Calculated results with some random noise added

approximate hybrid DFT (HSE06) predicts that the Sc_Hf-Y_Hf associate in monoclinic hafnium dioxide (space group P21/c, monoclinic) (remark: the host may rearrange around Sc_Hf–Y_Hf(+1); the host may rearrange around Sc_Hf(+1)) has a binding energy (isolated defects minus complex) for Sc_Hf[+] + Y_Hf[0] -> (Sc_Hf-Y_Hf)[+] of 1.48 eV.
approximate hybrid DFT (HSE06) predicts that the Cl_C-Ti_Si associate in 4H-carborundum (space group P63mc, hexagonal) has a (0/-) level's depth below the conduction band minimum of 0.23 eV.
approximate hybrid DFT (HSE06) predicts that Si on Al's site next to Zr on Al's site in alpha-Al2O3 (space group R-3c) (remark: some electrons of Si_Al–Zr_Al(-3) may be the host's own; some electrons of Si_Al–Zr_Al(-4) may be the host's own) has a (3-/4-) level relative to the valence band maximum of 7.87 eV.
approximate hybrid DFT (HSE06) gives the C_O-Y_Zr associate in HfZrO4 (hafnium zirconate) (space group Pc, monoclinic) (chemically ordered alloy) a (2+/+) level relative to the valence band maximum of 3.1 eV.
approximate hybrid DFT (HSE06) gives the Ga_Si-Cr_i associate in Si (elemental silicon) a binding energy (isolated defects minus complex) for Ga_Si[-] + Cr_i[+] -> (Ga_Si-Cr_i)[0] of 0.2 eV.
approximate hybrid DFT (HSE06) gives the O_N-F_i associate in GaN (gallium(III) nitride) (remark: F_i can rearrange into a lower defect) a binding energy (isolated defects minus complex) for O_N[+] + F_i[-] -> (O_N-F_i)[0] of 1.01 eV.